Machine-learning estimates for real and hypothetical materials (not calculations):

Task: estimate the ML-HSE06 result for the (100) facet of Sr$_{2}$CaIn$_{2}$P$_{4}$ [C2/m] (from the bulk band edges).
Answer: ionization energy 4.50 eV

Q: What does ML-r2SCAN+U+rVV10 give for the (010) facet of V$_{2}$Br$_{2}$O$_{7}$F$_{2}$ [P$\bar{1}$] (from the bulk band edges)?
A: The ionization energy is 7.62 eV.

Task: estimate the ML-r2SCAN+rVV10 result for the (112) facet of CdBe$_{4}$O$_{5}$ [I$\bar{4}$m2] (from the bulk band edges).
Answer: ionization energy 6.02 eV

Task: estimate the ML-r²SCAN result for the (001) facet of GdPaZr$_{4}$O$_{12}$ [C2/m] (from the bulk band edges).
Answer: ionization energy 6.71 eV

Q: What does ML-r2SCAN+rVV10 give for the (123) facet of Ca$_{4}$MgS$_{5}$ [Immm] (from the bulk band edges)?
A: The ionization energy is 5.12 eV.

Task: estimate the ML-HSE06 result for the (100) facet of C$_{24}$H$_{24}$BN [I$\bar{4}$2m] (from the bulk band edges).
Answer: ionization energy 5.83 eV

Q: What does ML-r²SCAN give for the (101) surface of LiLaP4O12 [C2/c] (from the bulk band edges)?
A: The ionization energy is 8.66 eV.

Q: What does ML-r²SCAN give for the (010) facet of K$_{4}$Pr$_{2}$N$_{4}$O$_{13}$ [P2$_{1}$/c] (from the bulk band edges) (remark: 4f levels left out)?
A: The ionization energy is 5.45 eV.

Task: estimate the ML-HSE06 result for the (001) facet of Ba$_{3}$Cu$_{2}$O$_{5}$ [Immm] (from the bulk band edges).
Answer: ionization energy 3.11 eV

Task: estimate the ML-r²SCAN result for the (10$\bar{1}$1) facet of ZnMo$_{2}$O$_{7}$ [R$\bar{3}$c] (from the bulk band edges).
Answer: ionization energy 8.94 eV

Q: What does ML-r²SCAN give for the (001) surface of Gd2Si2O7 [Pnma] (from the bulk band edges)?
A: The ionization energy is 6.98 eV.

Task: estimate the ML-HSE06 result for the (10$\bar{1}$4) facet of MnThO$_{3}$ [R$\bar{3}$c] (from the bulk band edges).
Answer: ionization energy 5.39 eV

Task: estimate the ML-HSE06 result for the (103) surface of Ca2Ag2MgO2Se2 [I4/mmm] (from the bulk band edges).
Answer: ionization energy 4.87 eV

Task: estimate the ML-r²SCAN result for the (01$\bar{1}$) facet of K$_{2}$SrCr$_{2}$O$_{8}$·2H$_{2}$O [P$\bar{1}$] (from the bulk band edges).
Answer: ionization energy 6.92 eV

Task: estimate the ML-r²SCAN result for the (10$\bar{1}$2) facet of HfB$_{2}$O$_{5}$ [P3$_{1}$21] (from the bulk band edges).
Answer: ionization energy 8.03 eV

Task: estimate the ML-HSE06 result for the (100) surface of Zn3WO6 [Pna21] (from the bulk band edges).
Answer: ionization energy 7.66 eV

Task: estimate the ML-HSE06 result for the (100) facet of VO(PO$_{4}$) (vanadyl phosphate) [Pnma] (from the bulk band edges).
Answer: ionization energy 9.78 eV

Task: estimate the ML-r2SCAN+U result for the (001) surface of Ni2VO4 [Fdd2] (from the bulk band edges).
Answer: ionization energy 5.31 eV

Q: What does ML-r²SCAN give for the (10$\bar{1}$1) facet of Na$_{2}$AlCr$_{4}$GaO$_{8}$ [P$\bar{3}$m1] (from the bulk band edges)?
A: The ionization energy is 3.66 eV.

Task: estimate the ML-HSE06 result for the (011) facet of LiNa$_{2}$BO$_{3}$ [Pmmn] (from the bulk band edges).
Answer: ionization energy 4.82 eV

Q: What does ML-r²SCAN give for the (010) surface of Hf(AsO4)F [C2/m] (from the bulk band edges)?
A: The ionization energy is 9.31 eV.

Task: estimate the ML-r²SCAN result for the (001) facet of C$_{16}$H$_{17}$NO$_{4}$ [P2$_{1}$] (from the bulk band edges).
Answer: ionization energy 5.47 eV

Task: estimate the ML-HSE06 result for the (110) facet of MgTiIrAl [F$\bar{4}$3m] (from the bulk band edges).
Answer: ionization energy 4.21 eV

Task: estimate the ML-HSE06 result for the (110) surface of Ca3Sn2O7 [Cmc21] (from the bulk band edges).
Answer: ionization energy 7.27 eV